# A fitted model's guesses (not first-principles results)

Within ML-r2SCAN, Zn$_3$PdLa$_2$Si$_4$ [P-4m2] is found to have a compression modulus of 98 GPa.

C20H20Cl2N2O4 [P-1] was studied in ML-r2SCAN+rVV10, where its compression modulus equals 14 GPa.

Within ML-r2SCAN, Y3Zr2PbSn2 [Cmcm] is found to have a compression modulus of 77 GPa.

Sc$_4$AsP$_2$S [P2/m] was studied in ML-LDA, where its compression modulus equals 109 GPa.

Within ML-r2SCAN, ZrGaSi$_2$Mo$_2$N$_2$ [Fmmm] is found to have a compression modulus of 213 GPa.

Within ML-PBEsol, Nb5B3 [P63/mmc] is found to have a compression modulus of 235 GPa.

Al$_5$Mo$_4$Fe [Ibam] was studied in ML-r2SCAN, where its compression modulus equals 174 GPa.

Within ML-PBEsol, Sc$_2$GeOs$_4$IrSi$_2$ [P4/mbm] is found to have a compression modulus of 236 GPa.